Rough figures, taken from calculations and perturbed at random.

Property: acceptor ionization energy (0/-); system: S on N's site in wurtzite AlN (P63mc) (remark: at or just beyond a band edge in HSE06); approximate PBE0 value: 6.1 eV.
The (2+/0) defect level above the top of the valence band for H at an interstitial site next to H at an interstitial site in rhombohedral perovskite AlLaO₃, according to approximate HSE06 hybrid DFT, is about 4.06 eV.
Question: For F at an interstitial site next to substitutional C on the O site in monoclinic HfO₂ (remark: C_O–F_i(+4) can rearrange into a lower defect; C_O–F_i(+3) can rearrange into a lower defect; C_O–F_i can rearrange into a lower defect), what is the (4+/3+) defect level above the top of the valence band in approximate HSE06 hybrid DFT? Answer: 2.41 eV.
For substitutional Sn on the Zn site next to substitutional Cu on the Zn site in ZnO (remark: at or just beyond a band edge in HSE06), we find the approximate HSE06 hybrid DFT (+/0) defect level above the top of the valence band to be 2.51 eV.
In the approximate r2SCAN meta-GGA description of substitutional N on the O site next to substitutional Ca on the Al site in sapphire (Al₂O₃), the acceptor ionization energy (0/-) is about 1.18 eV.
The approximate PBE0 value of the (+/0) defect level above the top of the valence band for Al on Sc's site next to a vacancy of O in cubic Sc2O3 (Ia-3) is 4.33 eV.
Question: For a Ca vacancy next to substitutional Na on the Ca site in cubic CaF₂ (remark: the host may rearrange around Na_Ca–v_Ca(-1)), what is the (-/2-) defect level above the top of the valence band in approximate HSE06 hybrid DFT? Answer: about 2.47 eV.
The (2+/0) defect level above the top of the valence band that approximate r2SCAN meta-GGA assigns to H at an interstitial site next to substitutional F on the O site in theta-Al₂O₃ is about 2.90 eV.
With the approximate HSE06 hybrid DFT functional, the (-/2-) defect level above the top of the valence band for substitutional Ga on the Si site next to substitutional B on the Si site in 4H-SiC works out to about 0.72 eV.
Property: (0/2-) defect level above the top of the valence band; system: substitutional N on the O site next to substitutional F on the O site in A-type La₂O₃; approximate HSE06 hybrid DFT value: 4.82 eV.
With exchange and correlation described by approximate HSE06 hybrid DFT, the (+/0) defect level above the top of the valence band for substitutional Sn on the Ga site next to substitutional S on the N site in GaN (remark: at or just beyond a band edge in HSE06) is 2.9 eV.
For substitutional Zr on the Sc site next to substitutional Si on the Sc site in C-type Sc₂O₃, the approximate HSE06 hybrid DFT (-/2-) defect level above the top of the valence band is 5.40 eV.
System: substitutional Lu on the Hf site next to substitutional C on the O site in monoclinic HfO₂ (P2₁/c); functional: approximate PBE0; (3+/2+) defect level above the top of the valence band: about 3.43 eV.
Property: acceptor ionization energy (0/-); system: H at an interstitial site in cubic BAs; approximate r2SCAN meta-GGA value: about 0.57 eV.
With approximate PBE0, the (3+/+) defect level above the top of the valence band for substitutional Y on the Hf site next to substitutional C on the O site in monoclinic ZrHfO₄ (Pc, chemically ordered alloy) (remark: the host may rearrange around C_O–Y_Hf(+3)) is about 3.57 eV.
The (8+/6+) defect level above the top of the valence band for substitutional S on the O site in baddeleyite-type HfO₂ (remark: S_O(+8) may not be converged; the host may rearrange around S_O(+6); S_O(+6) may not be converged), according to approximate r2SCAN meta-GGA, is about -0.52 eV.
For a system consisting of substitutional Zr on the Si site next to substitutional C on the Si site in alpha-quartz SiO₂ (remark: C_Si–Zr_Si(-2) has rearranged away from the named sites; the host may rearrange around C_Si–Zr_Si(-2)), the approximate r2SCAN meta-GGA (-/2-) defect level above the top of the valence band is about 5.5 eV.
